# Output of a DFT surrogate

When tungsten mononitride (10-10) deposited on strontium titanate (110) is calculated with ML-r²SCAN+rVV10 (remark: this method failed a lab check), the work of separation is 1.2 J/m².
We ran ML-r2SCAN meta-GGA on tetragonal Ag2CNO4 (#139) and found that its hole mass is 1.4 m_e.
When zinc oxide/Mg0.3125Cd0.25Zn0.4375O (substrate: Cd0.25Zn0.75O(0001)) is calculated with ML-HSE06 + spin-orbit coupling (remark: this method failed a lab check), the electron barrier from the first layer into the second is -0.1 eV.
We ran ML-r²SCAN+rVV10 on triclinic N24H37AuCl4O10 (#2) and found that its mean electron effective mass is 14 m_e.